Machine-learning estimates, not calculations

Formula	Theory	Remark	Work of separation [J/m²]
tetragonal NbP(001)/α-V3S(110)	ML-estimated r²SCAN+rVV10	-	3.82
Pm-3m VTc(110) on Pnma Ru2Si(010)	ML-estimated r²SCAN+rVV10	-	5.83
tetragonal Fe2B(101)/hexagonal Re(10-11)	ML-estimated r²SCAN+rVV10	-	5.09
orthorhombic SiSe2(110)/cubic BeSe(110)	ML-estimated r²SCAN+rVV10	-	0.22
MAX-phase V2GaC(10-10)/orthorhombic TiSi(110)	ML-estimated r²SCAN+rVV10	-	2.09
pyrite CuS2(100)/rhombohedral NaHoS2(10-14)	ML-estimated r²SCAN+rVV10	this method failed a lab check: work of separation	0.58
Pm-3m RuAl(100) on F-43m ScNiSb(110)	ML-estimated r²SCAN+rVV10	this method failed a lab check: work of separation	3.76
tetragonal NbRu(101)/face-centered cubic Pd(111)	ML-estimated r²SCAN+rVV10	-	4.78
hexagonal Pt2B(0001)/cubic InP(110)	ML-estimated r²SCAN+rVV10	this method failed a lab check: work of separation	2.25
Pnma Ir3Si4(100) on Pm-3m TmAu(100)	ML-estimated r²SCAN+rVV10	-	3.66
trigonal SrMg2Sb2(0001)/cubic C(111)	ML-estimated r²SCAN+rVV10	-	2.13
WC-type ZrTe(10-10)/orthorhombic Bi2TeO5(100)	ML-estimated r²SCAN+rVV10	this method failed a lab check: work of separation	0.3
cubic ScAuSn(110)/hexagonal BN(0001)	ML-estimated r²SCAN+rVV10	-	0.38
rock-salt ThGe(100)/tetragonal PbClF(001)	ML-estimated r²SCAN+rVV10	this method failed a lab check: work of separation	0.91
TiN(001)–Ta-ended Ta2N(10−11) (ε-Fe2N structure) interface	ML-estimated r²SCAN+rVV10	this method has passed no lab check, and failed one on pairs that react	2.77
cubic Ca(100)/orthorhombic VB(001)	ML-estimated r²SCAN+rVV10	-	2.32